Predictions of a model fitted to DFT for possibly hypothetical materials (not first-principles results).

ML-r2SCAN+rVV10 run on Ba₅PbSe₆ (space group C2/m) finished: hole mass = 2.5 m_e
ML-r²SCAN run on AuHf₂Pd₂Sb (space group Pm) finished: hole mass = 0.6 m_e